Surrogate-model predictions

Q: What does surrogate r2SCAN+rVV10 give for BaSb2O6(10-12) with a Rb2Se3(010) overlayer?
A: The work of separation is 0.7 J/m².

Task: estimate the surrogate r2SCAN+rVV10 result for Ir(001)/SnO(001) (remark: this method failed a lab check: a work of adhesion's change between two substrates).
Answer: work of separation 2.4 J/m²